| crystal | space group | functional | result |
|---|---|---|---|
| Sn6Sb4SiTe | No. 63 | ML-r2SCAN, quasi-harmonic to first order | average linear CTE at room temperature (r2SCAN) 12.6 10⁻⁶/K |
| Sc3Ag4Ti2 | No. 38 | ML-r2SCAN, quasi-harmonic to first order | average linear CTE at room temperature (r2SCAN) 12.4 10⁻⁶/K |
| LiYRuH6 | No. 64 | ML-r2SCAN+rVV10 | average linear thermal expansion coefficient at room temperature 18.4 10⁻⁶/K |
| In7AlSb8 | No. 216 | ML-r2SCAN+rVV10 | average linear thermal expansion coefficient at room temperature 5.3 10⁻⁶/K |
| TaCoSi2 | Pnma | ML-r2SCAN | average linear thermal expansion coefficient at room temperature 7.3 10⁻⁶/K |
| SiTiGa | No. 156 | ML-r2SCAN, quasi-harmonic to first order | average linear CTE at room temperature (r2SCAN) 11.3 10⁻⁶/K |
| Fe4Cu3Au2 | No. 2 | ML-r2SCAN, quasi-harmonic to first order | average linear CTE at room temperature (r2SCAN) 14.9 10⁻⁶/K |
| SrGe2O5 | No. 64 | ML-r2SCAN | average linear thermal expansion coefficient at room temperature 10.1 10⁻⁶/K |